tetragonal YRhGaGe2 in I-4m2, tetragonal by ML-DFT (r2SCAN) → maximum plasma frequency 3.86 eV
orthorhombic Ag3SbTe4 in Pmn21, orthorhombic by ML-r2SCAN+rVV10 → maximum plasma frequency 0.47 eV
PdSSe in P21/m by ML-DFT (r2SCAN) → maximum plasma frequency 3.69 eV
FeCoPt3 in P-3m1 by ML-DFT (r2SCAN) → maximum plasma frequency 7.57 eV
monoclinic Ta6C5 in C2/m, monoclinic by ML-DFT (r2SCAN) → maximum plasma frequency 4.39 eV
tetragonal AgAl2 in P4/mmm, tetragonal by ML-DFT (r2SCAN) → maximum plasma frequency 8.85 eV
InCo2Sn3Pt2 in Pbcn by ML-DFT (r2SCAN) → maximum plasma frequency 3.80 eV
tetragonal CaTiNi2 in P4/mmm, tetragonal by ML-DFT (r2SCAN) → maximum plasma frequency 4.55 eV
tetragonal MgVCu2Si4 in P4mm, tetragonal by ML-DFT (r2SCAN) → maximum plasma frequency 3.91 eV
orthorhombic Ru5Pt6Au in Immm, orthorhombic by ML-DFT (r2SCAN) → maximum plasma frequency 4.62 eV
tetragonal Sc3TiNi4 in P4/mmm, tetragonal by ML-DFT (r2SCAN) → maximum plasma frequency 5.34 eV
La3Cr3Ge in C2/m by ML-DFT (r2SCAN) → maximum plasma frequency 1.86 eV
hexagonal Y2CdGa3 in P63/mcm, hexagonal by ML-DFT (r2SCAN) → maximum plasma frequency 4.04 eV
hexagonal BeIn6Te4 in P63mc, hexagonal by ML-DFT (r2SCAN) → maximum plasma frequency 1.40 eV
rhombohedral Hf2CoAl3 in R-3m, rhombohedral by ML-DFT (r2SCAN) → maximum plasma frequency 3.25 eV
rhombohedral Cu2Cr3TiS8 in R-3m, rhombohedral by ML-DFT (r2SCAN) → maximum plasma frequency 1.67 eV
tetragonal MgNV in P4/nmm, tetragonal by ML-DFT (r2SCAN) → maximum plasma frequency 4.03 eV
hexagonal Sc8Al4SiNi2 in P-62m, hexagonal by ML-DFT (r2SCAN) → maximum plasma frequency 3.08 eV
orthorhombic SrLa5Mg11In2 in C2221, orthorhombic by ML-DFT (r2SCAN) → maximum plasma frequency 2.19 eV
monoclinic La4Sb2AsP in P2/m, monoclinic by ML-r2SCAN+rVV10 → maximum plasma frequency 0.91 eV
La5Sb2AsP in P4/mmm by ML-r2SCAN+rVV10 → maximum plasma frequency 2.85 eV
tetragonal Sc3Cu2 in P4/mmm, tetragonal by ML-DFT (r2SCAN) → maximum plasma frequency 4.10 eV
tetragonal Mg2ZnAl8 in P4/mmm, tetragonal by ML-DFT (r2SCAN) → maximum plasma frequency 8.84 eV
tetragonal Zr2MnRu in P4/mmm, tetragonal by ML-DFT (r2SCAN) → maximum plasma frequency 4.47 eV